Values estimated by a neural network for known or invented materials:

B0.72P0.18Na0.1O1.58 glass by ML-r2SCAN+rVV10 (remark: a learned potential made the glass) => formation energy -2.47 eV per atom
Si0.67N0.29O0.04 glass (2.537 g/cc) by ML-r2SCAN+rVV10 (remark: a learned potential made the glass) => formation energy -0.53 eV per atom
amorphous Ti48Ge40Si12 oxide by ML-r2SCAN+rVV10 (remark: a learned potential made the glass) => formation energy -2.60 eV per atom
Si–B–C–N glass (11 at.% Si, 32 at.% B, 36 at.% C and 21 at.% N, 2.620 g/cc) by ML-r2SCAN+rVV10 (remark: a learned potential made the glass) => formation energy -0.13 eV per atom
Zn0.07Te0.86Se0.07 glass by ML-r2SCAN+rVV10 (remark: a learned potential made the glass) => formation energy 0.05 eV per atom
hafnium silicon oxynitride glass (Si/(Hf+Si) = 0.34, N/(N+O) = 0.31) by ML-r2SCAN+rVV10 (remark: a learned potential made the glass) => formation energy -2.80 eV per atom
silicon-nitrogen glass (75 at.% Si and 25 at.% N, 1.759 g/cc) by ML-r2SCAN+rVV10 (remark: a learned potential made the glass) => formation energy -0.05 eV per atom
silicon zirconium oxynitride glass (Zr/(Si+Zr) = 0.17, N/(N+O) = 0.35) by ML-r2SCAN+rVV10 (remark: a learned potential made the glass) => formation energy -2.31 eV per atom
glassy Zr0.51Hf0.28Ca0.14Cu0.07 by ML-DFT (r2SCAN) (remark: a learned potential made the glass) => formation energy 0.17 eV per atom
Si0.37Ta0.36Pb0.27O1.91 glass by ML-r2SCAN+rVV10 (remark: a learned potential made the glass) => formation energy -2.71 eV per atom
amorphous Al92Mo8 oxynitride with 38% N by ML-r2SCAN+rVV10 (remark: a learned potential made the glass) => formation energy -2.39 eV per atom
amorphous P70B30 oxide by ML-r2SCAN+rVV10 (remark: a learned potential made the glass) => formation energy -2.31 eV per atom
lanthanum hafnium oxynitride glass (Hf/(La+Hf) = 0.45, N/(N+O) = 0.15) by ML-r2SCAN+rVV10 (remark: a learned potential made the glass) => formation energy -3.41 eV per atom
amorphous Zn44W29Ge23Si4 oxide by ML-r2SCAN+rVV10 (remark: a learned potential made the glass) => formation energy -1.95 eV per atom
Al0.48Sn0.46Zr0.06O1.76 glass by ML-r2SCAN+rVV10 (remark: a learned potential made the glass) => formation energy -2.49 eV per atom
glassy Zr0.56Cu0.44 by ML-DFT (r2SCAN) (remark: a learned potential made the glass) => formation energy -0.03 eV per atom
Si0.5C0.11O0.09H0.3 glass (2.209 g/cc) by ML-r2SCAN+rVV10 (remark: a learned potential made the glass) => formation energy -0.25 eV per atom
amorphous As47Sn16Te37 by ML-r2SCAN+rVV10 (remark: a learned potential made the glass) => formation energy 0.05 eV per atom
amorphous As79La21 oxide by ML-r2SCAN+rVV10 (remark: a learned potential made the glass) => formation energy -1.99 eV per atom
B0.5Hf0.32La0.18O1.66 glass by ML-r2SCAN+rVV10 (remark: a learned potential made the glass) => formation energy -3.23 eV per atom
glassy Ni0.34Fe0.29B0.37 by ML-DFT (r2SCAN) (remark: a learned potential made the glass) => formation energy -0.07 eV per atom
silicon boron calcium oxynitride glass (B/(Si+B+Ca) = 0.19, Ca/(Si+B+Ca) = 0.19, N/(N+O) = 0.14) by ML-r2SCAN+rVV10 (remark: a learned potential made the glass) => formation energy -2.69 eV per atom
Zn0.47Lu0.21Bi0.2Sc0.12O1.265 glass by ML-r2SCAN+rVV10 (remark: a learned potential made the glass) => formation energy -2.29 eV per atom
amorphous Al44Hf32Si16Sc8 oxide by ML-r2SCAN+rVV10 (remark: a learned potential made the glass) => formation energy -3.39 eV per atom
aluminum silicon oxynitride glass (Si/(Al+Si) = 0.22, N/(N+O) = 0.63) by ML-r2SCAN+rVV10 (remark: a learned potential made the glass) => formation energy -1.94 eV per atom
Ti–Si–S glass (20 at.% Ti, 50 at.% Si and 30 at.% S) by ML-r2SCAN+rVV10 (remark: a learned potential made the glass) => formation energy -0.45 eV per atom
amorphous P7S60Sn33 by ML-r2SCAN+rVV10 (remark: a learned potential made the glass) => formation energy -0.28 eV per atom
Si–B–N glass (15 at.% Si, 42 at.% B and 43 at.% N, 2.473 g/cc) by ML-r2SCAN+rVV10 (remark: a learned potential made the glass) => formation energy -0.73 eV per atom
zirconium lanthanum barium silicon oxynitride glass (La/(Zr+La+Ba+Si) = 0.27, Ba/(Zr+La+Ba+Si) = 0.14, Si/(Zr+La+Ba+Si) = 0.09, N/(N+O) = 0.39) by ML-r2SCAN+rVV10 (remark: a learned potential made the glass) => formation energy -2.75 eV per atom
Ge0.37P0.1Te0.34Se0.19 glass by ML-r2SCAN+rVV10 (remark: a learned potential made the glass) => formation energy 0.02 eV per atom
amorphous Zn69Si16Sn9In6 oxide by ML-r2SCAN+rVV10 (remark: a learned potential made the glass) => formation energy -1.89 eV per atom
Ga0.79Sn0.21O1.6 glass by ML-r2SCAN+rVV10 (remark: a learned potential made the glass) => formation energy -1.93 eV per atom